Machine-learning estimates, not calculations

{"formula": "Pnma NiGe(101) on I4/mmm Ba2ZrS4(110)", "xc": "ML-estimated r2SCAN+rVV10", "remark": "this method failed a lab check: work of separation", "work of separation (WoS) [J/m^2]": 1.28}